Estimates, from a fitted model

For each compound: ML-estimated formation energy [eV/at.]; ML-estimated Debye temperature [K]
In2ZnO4: -1.89 430
HfCl2 (hafnium(II) chloride): -1.79 240
BeBr7CPr3: -1.81 180
Y2ScNbO7: -3.66 540
CdSeO4 (cadmium selenate): -1.09 310
Cd3Cl9FeRb: -1.44 180
PtBr4: -0.36 130
SrSbF7: -3.03 280
tetragonal Ag2RbSe2 [No. 139]: -0.56 160
Ge6NiO13: -1.87 540
S7Tc2Yb2: -1.26 280
MgSn2: -0.14 200
FMn2N: -1.37 440
Ge2Re: -0.03 420
BrHoO: -3.29 230
AuO: -0.02 180